1. amorphous Al59Ti28Si8Zn5 oxide: ML-r2SCAN+rVV10 (remark: a learned potential made the glass) density 3.41 g/cm³
2. 75.2Al₂O₃·8.3La₂O₃·16.5TiO₂ glass: ML-r2SCAN+rVV10 (remark: a learned potential made the glass) density 3.65 g/cm³
3. 50.3SiO₂·21.2K₂O·11.3Y₂O₃·17.2TiO₂ glass: ML-r2SCAN+rVV10 (remark: a learned potential made the glass) density 3.02 g/cm³
4. non-crystalline Ni₆₀Bi₃₇P₃: ML-r2SCAN (remark: a learned potential made the glass) density 10.14 g/cm³
5. Ca₀.₅₅Si₀.₄₅O₀.₇₄N₀.₄₇₃ glass: ML-r2SCAN+rVV10 (remark: a learned potential made the glass) density 2.95 g/cm³
6. amorphous Ti69Ba31 oxide: ML-r2SCAN+rVV10 (remark: a learned potential made the glass) density 4.45 g/cm³
7. Si₀.₈₅Ba₀.₁₅O₀.₆₅₃N₀.₇₉₈ glass: ML-r2SCAN+rVV10 (remark: a learned potential made the glass) density 3.30 g/cm³
8. non-crystalline Mo₃₅W₂₆B₃₉: ML-r2SCAN (remark: a learned potential made the glass) density 11.78 g/cm³